Estimates from a network trained on simulations for possibly hypothetical materials.

[ML-r2SCAN with HSE06 band edges] ZrH–SiGe (100) interface (remark: this method failed a lab check): n-type barrier height = 0.48 eV
[ML-r2SCAN with HSE06 band edges] Ta2B on diamond(110) (remark: this method failed a lab check): n-type barrier height = 4.30 eV